Estimates, from a fitted model

For each compound: ML-estimated highest Raman-active frequency [cm^-1]; ML-estimated Debye temperature Θ_D [kelvin]
MgSNC: 2048 329
Cs6Ir3Pd2F22: 607 179
PrPdAs2: 207 266
Ni4Ta2O9: 809 492
K4P2O7 (P212121): 1106 339
KH3Te2O6: 1845 245
Cu1.764Ag0.196S: 337 250
Cs2PdBr4: 240 110
ordered K0.5Li0.5C: 2059 292
FeNdS4: 425 309
CaCdSi2O6 (C2/c): 1036 515
EuCoO3 (Pnma): 630 440
Ir10H10Mn: 1016 318
Ba2SrZr3Fe2O12: 768 477
C9Ti7N3: 823 971
Fe2.707Mg0.253Mn0.0152Cr0.0038Al0.021O4: 682 548
Mg4GeP3: 365 424
SrHoGaS4: 386 276
MgO2: 889 816
In2CuS4: 347 252
Ca2BaWO6 (P21/c): 826 393
CoGe3: 292 388
BaAg0.8Ge3.2: 204 270
Na3B12Zn8: 861 542